Estimated by a model fitted to DFT

According to ML-predicted r2SCAN+rVV10, Fd-3m LuRh2(110) on P-421c Pd4Se(100) has a work of separation (WoS) of 3.81 J m-2. At the ML-predicted r2SCAN+rVV10 level, a RuO₂(100) [P4₂/mnm]/GdScO₃(100) [Pnma] junction (remark: this method failed a lab check: work of separation) shows a work of separation (WoS) of 2.35 J m-2. According to ML-predicted r2SCAN+rVV10, a Rh(100) [Fm3̄m]/Yb(111) [Fm3̄m] junction has a work of separation (WoS) of 3.74 J m-2. At the ML-predicted r2SCAN+rVV10 level, Pm-3m SrTiO3(100) on Cmce Ba2PdF6(100) shows a work of separation (WoS) of 1.5 J m-2. According to ML-predicted r2SCAN+rVV10, Pm-3m LaZn(110) on P63/mmc Ho(10-11) has a work of separation (WoS) of 2.07 J m-2. According to ML-predicted r2SCAN+rVV10, NiAl(110) on Mo-ended Mo3Si(001) (A15 structure) (remark: this method has passed no lab check, and failed one on pairs that react) has an interfacial cleavage energy of 3.28 J m-2. According to ML-predicted r2SCAN+rVV10, Pm-3m MgPd(100) on Fm-3m Al(100) has a work of separation (WoS) of 3.52 J m-2. According to ML-predicted r2SCAN+rVV10, a VRh₃(100) [Pm3̄m]/TiGa₃(112) [I4/mmm] junction has a work of separation (WoS) of 4.45 J m-2.